Estimates, from a fitted model

For each compound: ML-estimated enthalpy of formation from the elements [eV/atom]; ML-estimated rigidity modulus [GPa]; ML-estimated melting point [K]; ML-estimated linear coefficient of thermal expansion [10⁻⁶/K]; ML-estimated indentation hardness [gigapascals]
Ag1 F4 La1 is -3.3, 25.4, 1145, 18.4, 1.91
Cd₀.₅₈Zn₀.₄₂O is -1.5, 42.7, 1585, 10.1, 4.17
divanadium nitride is -1.0, 139, 2359, 7.7, 12.6
Ti2VRh is -0.44, 51, 1736, 9.8, 4.53
tantalum tribromide is -1.0, 12.0, 888, 22.3, 1.67
B₀.₂₅Al₀.₇₅P is -0.61, 59, 1959, 4.0, 9.2
Li3 N3 W1 is -0.76, 41.1, 1247, 17.7, 4.93
Rb3 Sb1 Se4 is -1.0, 5.5, 886, 34.0, 0.72
P3Pt2 is -0.56, 68, 1368, 9.0, 9.2
CsGaH4 [I41/a] is -0.25, 5.3, 461, 34.4, 1.04
gallane [R-3c] is 0.18, 9.4, 257, 25.9, 1.89
As₀.₀₄P₀.₉₆ is -0.02, 19.7, 797, 10.4, 3.70
rhodium monoxide is -0.70, 63, 1596, 7.1, 8.1
Cl1 F1 Hg3 Se2 is -0.69, 12.1, 757, 26.9, 0.68
B1 Ga1 H6 is 0.06, 6.5, 288, 28.6, 1.60
Co2 V1 Zn1 is -0.19, 83, 1568, 11.2, 6.2
C1 Fe4 S4 is -0.44, 40.5, 1255, 13.6, 4.68
bismuth selenochloride is -0.67, 12.7, 804, 20.4, 0.79
Ba3 O21 Rb4 Ru8 Ti2 is -1.9, 46.6, 1494, 12.5, 7.0
GdErNi2Sn3 is -0.65, 42.9, 1528, 12.9, 3.57
copper(II) iodide is -0.23, 8.8, 649, 23.0, 0.79
CsTaN2 is -1.0, 31.0, 1711, 13.4, 5.7
I2 Se1 Te2 is -0.09, 9.5, 580, 27.4, 0.80
Br6 Na2 Te1 is -1.0, 6.7, 737, 36.2, 0.66